CaC5H3O4N2·H2O (No. 1) by ML-r2SCAN and r2SCAN+rVV10 → high-frequency dielectric constant 2.76
KCa3Ge6P9 (No. 82), P vacancy defect by ML-r2SCAN with HSE06 band edges (remark: further charges may be stable) → (+/0) charge transition level above the VBM 0.71 eV
CdAs2O6 (No. 150), O on the Cd site by ML-DD-RSH-CAM (remark: further charges may be stable) → (+/0) charge transition level above the VBM 2.27 eV
amorphous SiO2/HfO2 with a mixed-oxide dipole layer (75% Sn, 25% Tl) by ML-r²SCAN (remark: a learned potential made the glass; this method failed a lab check; the HfO2 is largely crystalline) → Vth shift -0.335 V
V (110) on valentinite-type Sb2O3 (100) by ML-r2SCAN+rVV10 with HSE06 band edges → n-type barrier height 1.00 eV
titanium niobium oxide TiNbO4 (No. 65) by ML-GGA-PBEsol → bulk elastic modulus 234 GPa
trigonal Sc2C (10-10) on a zircon-type HfSiO4 (101) substrate by ML-r2SCAN+rVV10 (remark: this method failed a lab check) → ideal work of separation (W_sep) 2.15 J m⁻²
Ag2CuSbSe4 (No. 121) by ML-HSE06 → estimated energy gap 0.00 eV
Ba-Bi compound BaBi (No. 221) by ML-PBEsol+SOC → electron-phonon resistivity at 300 K 62 uOhm cm
strontium silver fluoride SrAg2F6 (No. 11) by ML-r²SCAN → effective mass of holes 14.3 mₑ
cubic MgSe2 (100)/monoclinic TaON (100) stack by ML-r2SCAN+rVV10 with HSE06 band edges → Ev(MgSe2) - Ev(TaON) 1.68 eV
NbSbAl (No. 107) by ML-r²SCAN → plasma energy ħω_p 3.39 eV
amorphous Al62P31B7 by ML-r²SCAN (remark: a learned potential made the glass) → mass density 3.19 g/cm3
InGaSb (In content 12.5%)/HgMgTe (Hg content 31.25%) heterojunction (substrate: CdTe(110)) by ML-HSE06+SOC (remark: this method failed a lab check) → Ec(Hg0.3125Mg0.6875Te) - Ec(In0.125Ga0.875Sb) 0.71 eV
Tl2In4W2SeO18 (P42/mnm) by ML-r2SCAN+rVV10 → bulk elastic modulus 183 GPa
Pb2UO2(AsO4)2 (No. 2), neutral U vacancy defect, U-rich by ML-r²SCAN → defect formation enthalpy ΔHf 15.04 eV
K3ScMoAs3N9 (No. 33) by ML-r²SCAN → optical dielectric constant calculated with r2SCAN 4.56
cesium thallium chromium chloride CsTlCrCl6 (No. 149) by ML-HSE06 → estimated energy gap 1.06 eV
(101)-oriented CaHf8InGaSn7S27 surface (No. 2), from the bulk band edges by ML-HSE06 → ionization potential 5.62 eV
Ba-Al-Zn compound BaAl7Zn5 (No. 44) by ML-r²SCAN → estimated energy gap 0.00 eV
amorphous Al0.66Y0.21Ge0.13O1.565 by ML-r2SCAN+rVV10 (remark: a learned potential made the glass) → mass density 3.87 g/cm3
lithium zinc aluminum oxide LiZnAlO3 (No. 36) by ML-r²SCAN → CBM effective mass 0.42 mₑ
gadolinium scandium sulfide GdScS3 (No. 62), (010) face, from the bulk band edges by ML-HSE06 → ionization potential 5.95 eV
Si0.03125Ge0.96875/Si0.53125Ge0.46875 on Si0.78125Ge0.21875(001) by ML-HSE06+SOC (remark: this method failed a lab check) → Ev(Si0.03125Ge0.96875) - Ev(Si0.53125Ge0.46875) 0.54 eV